Formula, Symmetry, Functional, Remark, Highest-frequency Γ mode without LO–TO splitting [cm^-1]
InGa3S5, P1, ML-r²SCAN+rVV10, without LO-TO splitting, 400